Estimates, from a fitted model

Columns: ML-estimated work function [electronvolts]; ML-estimated polycrystalline bulk modulus [GPa]
GdO₆ | 5.27, 32.0
YN₂ | 3.28, 160
GePt₂ | 5.10, 198